Approximate values: calculated results with some random noise added.

The entry for a zirconium nitride (100) (Fm-3m)/Ba2ZnSb2(010) (Ibam) junction (remark: this method failed a lab check: work of separation) records the approximate r²SCAN+rVV10 work of separation (WoS) as about 0.84 J m-2.
The value we adopt for the approximate r²SCAN+rVV10 work of separation (WoS) of a HfRu(110) (Pm-3m)/cobalt monoboride (210) (Pnma) junction is about 4.22 J m-2.
The work of separation (WoS) for a tungsten(110) (Pm-3n)/sodium(110) (Im-3m) junction, according to approximate r²SCAN+rVV10, is about 1.18 J m-2.
The approximate r²SCAN+rVV10 value of the interfacial cleavage energy for the interface between magnesium(0001) and magnesium fluoride (101) (remark: this method failed a lab check: a work of adhesion's change between two substrates) is 0.08 J m-2.
As for the interface between CuPd(110) and vanadium carbide (001), the interfacial cleavage energy with approximate r²SCAN+rVV10 comes out at about 2.57 J m-2.
The interfacial cleavage energy that approximate r²SCAN+rVV10 assigns to the interface between ruthenium(0001) and Sn-terminated calcium stannate (010) (remark: this method failed a lab check: a work of adhesion's change between two substrates) is about 2.48 J m-2.
For a silicon nitride (10-10) (P6_3/m)/Bi2Te2Se(0001) (R-3m) junction, approximate r²SCAN+rVV10 gives the work of separation (WoS) as about 0.51 J m-2.
